Estimates from a network trained on simulations for real and hypothetical materials (not calculations):

According to an ML model of a dielectric-dependent hybrid with spin–orbit coupling, the SrHfO3–LaScO3 heterointerface on BaSn0.5Ge0.5O3(001) (remark: this method failed a lab check) has a valence band discontinuity ΔEv (positive if higher in SrHfO3) of -0.5 eV.

According to an ML model of a dielectric-dependent hybrid with spin–orbit coupling, the NaNbO3–BiAl0.5Sc0.5O3 heterointerface on NaTa0.25Nb0.75O3(001) (remark: this method failed a lab check) has a valence band discontinuity ΔEv (positive if higher in NaNbO3) of -0.9 eV.

According to an ML model of a dielectric-dependent hybrid with spin–orbit coupling, the β-Ga2O3–β-Al1.25Ga0.75O3 heterointerface on β-Ga2S3(010) (remark: this method failed a lab check) has a valence band discontinuity ΔEv (positive if higher in β-Ga2O3) of 0.1 eV.

According to an ML model of a dielectric-dependent hybrid with spin–orbit coupling, β-In0.5Ga1.5O3/β-Al1.5Ga0.5O3 on β-Al0.5In0.25Ga1.25O3(010) (remark: this method failed a lab check) has a valence band discontinuity ΔEv (positive if higher in β-In0.5Ga1.5O3) of 0.2 eV.

At the ML model of a dielectric-dependent hybrid with spin–orbit coupling level, the β-Ga2O3–β-Al1.5Ga0.5O3 heterointerface on β-Al0.5In0.5GaO3(010) (remark: this method failed a lab check) shows a valence band discontinuity ΔEv (positive if higher in β-Ga2O3) of 0.2 eV.

At the ML model of a dielectric-dependent hybrid with spin–orbit coupling level, the NaTaO3–SrTiO3 heterointerface on LaGaO3(001) (remark: this method failed a lab check) shows a valence band discontinuity ΔEv (positive if higher in NaTaO3) of -0.6 eV.

At the ML model of a dielectric-dependent hybrid with spin–orbit coupling level, the Sr0.5Pb0.5Zr0.75Ti0.25O3–KNbO3 heterointerface on NdGaO3(001) (remark: this method failed a lab check) shows a valence band discontinuity ΔEv (positive if higher in Sr0.5Pb0.5Zr0.75Ti0.25O3) of 1.2 eV.

At the ML model of a dielectric-dependent hybrid with spin–orbit coupling level, the LaScO3–AgSbO3 heterointerface on BaTiO3(001) (remark: this method failed a lab check) shows a valence band discontinuity ΔEv (positive if higher in LaScO3) of -0.7 eV.

According to an ML model of a dielectric-dependent hybrid with spin–orbit coupling, β-Al0.5In0.25Ga1.25O3/β-Al1.5Ga0.5O3 on β-Al0.75In0.25GaO3(010) (remark: this method failed a lab check) has a valence band discontinuity ΔEv (positive if higher in β-Al0.5In0.25Ga1.25O3) of 0.2 eV.

At the ML model of a dielectric-dependent hybrid with spin–orbit coupling level, the β-Al1.25Ga0.75O3–β-Al0.75In0.25GaO3 heterointerface on β-In0.5Ga1.5O3(001) (remark: this method failed a lab check) shows a valence band discontinuity ΔEv (positive if higher in β-Al1.25Ga0.75O3) of -0.1 eV.

At the ML model of a dielectric-dependent hybrid with spin–orbit coupling level, the SrZr0.5Sn0.5O3–YSc0.5In0.5O3 heterointerface on PbHfO3(001) (remark: this method failed a lab check) shows a valence band discontinuity ΔEv (positive if higher in SrZr0.5Sn0.5O3) of -0.6 eV.

According to an ML model of a dielectric-dependent hybrid with spin–orbit coupling, the La0.5Bi0.5LuO3–Sr0.5Pb0.5ZrO3 heterointerface on SrSnO3(001) (remark: this method failed a lab check) has a valence band discontinuity ΔEv (positive if higher in La0.5Bi0.5LuO3) of 0.1 eV.